Estimates, from a fitted model

# ML-estimated incompressibility [GPa]; ML-estimated melting point [K]; ML-estimated Debye temperature θ_D [kelvin]
OsCo | 315 2226 430
Pnma Sn₀.₈₄₇₅Ge₀.₁₄₉₅Se | 33.6 926 190
I4/mmm BrFeO₂Pb | 51 1121 210
AlS (aluminum monosulfide) (Fm-3m) | 71 1392 400
NiRb₃H₅ | 14.1 704 200
Ni34Se11 | 144 1197 310
PHIr₃S₇ | 74 1226 260
Fm-3m Au₀.₂Cs₀.₈F | 26.7 790 150